Surrogate-model predictions

crystal & functional & remark & ideal work of separation [J/m2] \\
\hline
ScNiBi(100) (F-43m)/Cs$_{2}$HgO$_{2}$(001) (I4/mmm) junction & ML-estimated r2SCAN+rVV10 & - & 0.82 \\
In(101) (I4/mmm)/NaBr(100) (Fm-3m) junction & ML-estimated r2SCAN+rVV10 & this method failed a lab check: work of separation & 0.26 \\
I4/m Zr5Te4(100) on R-3m KErS2(0001) & ML-estimated r2SCAN+rVV10 & this method failed a lab check: work of separation & 0.23 \\
Pm-3m TbHg(100) on I4/mmm In(001) & ML-estimated r2SCAN+rVV10 & - & 2.25 \\
NbAs(001) (I4$_{1}$md)/Ti$_{2}$GaC(0001) (P6$_{3}$/mmc) junction & ML-estimated r2SCAN+rVV10 & - & 4.21 \\
CaS(100) (Fm-3m)/SiO$_{2}$(10-10) (P3$_{2}$21) junction & ML-estimated r2SCAN+rVV10 & - & 1.44 \\
Ta$_{3}$N$_{5}$(001) (Cmcm)/FeP$_{2}$(001) (Pnnm) junction & ML-estimated r2SCAN+rVV10 & - & 2.22 \\
P63/mmc Sr(10-11) on Fm-3m CaF2(111) & ML-estimated r2SCAN+rVV10 & this method failed a lab check: work of separation & 0.35 \\
TmTl(100) (Pm-3m)/ZnCr$_{2}$O$_{4}$(100) (Fd-3m) junction & ML-estimated r2SCAN+rVV10 & this method failed a lab check: work of separation & 4.32 \\
I4/mmm Hf3Te2(001) on Pm-3m TbHg(111) & ML-estimated r2SCAN+rVV10 & - & 1.31 \\
Rh(111) on Ga-terminated Ti$_{2}$GaC(0001) & ML-estimated r2SCAN+rVV10 & this method has passed no lab check, and failed one on pairs that react & 4.48 \\
BaMg$_{2}$Bi$_{2}$(0001) (P-3m1)/AgLaOS(102) (P4/nmm) junction & ML-estimated r2SCAN+rVV10 & - & 1.07 \\